compound & space group & functional & valence spin splitting [meV] \\
\hline
BaSrCa2Sb2S & P-3m1 & ML-r²SCAN + SOC & 0.00 \\
SrSb$_2$O$_4$ & No. 135 & ML-r²SCAN + SOC & 0.00 \\
MgHg2Te3 & Imm2 & ML-r²SCAN + SOC & 0.10 \\
Na$_3$VS$_4$ & No. 215 & ML-r²SCAN + SOC & 0.00 \\
Ba3LaGaS6 & P1, triclinic & ML-r²SCAN + SOC & 0.24 \\
ordered Cs$_{1.5}$Li$_{1.5}$AlF$_6$ & No. 230 & ML-r²SCAN + SOC & 0.00 \\
C$_{11}$H$_{12}$F$_2$P$_2$OSe & No. 2 & ML-r²SCAN + SOC & 0.00 \\
Rb$_2$CdReGeSeS$_5$ & No. 121 & ML-r²SCAN + SOC & 0.08 \\
KAcSeO & No. 160 & ML-r²SCAN + SOC & 4.53 \\
Cs$_4$NiSb$_2$S$_8$ & No. 2 & ML-r²SCAN + SOC & 0.00 \\
ZnSi$_3$P$_2$ & No. 1 & ML-r²SCAN + SOC & 0.02 \\
Ni2Cd2O3(OH)2 & P-3m1 & ML-r²SCAN + SOC & 0.00 \\
Ge$_8$H$_{16}$BaN$_4$O$_9$S$_2$ & No. 2 & ML-r²SCAN + SOC & 0.00 \\
HgIn$_2$Se$_3$Br$_2$ & No. 5 & ML-r²SCAN + SOC & 10.61 \\
Li$_4$CrO$_5$ & No. 79 & ML-r²SCAN + SOC & 0.11 \\
ZnBi$_2$H$_8$C$_6$Se$_2$ & No. 8 & ML-r²SCAN + SOC & 29.93 \\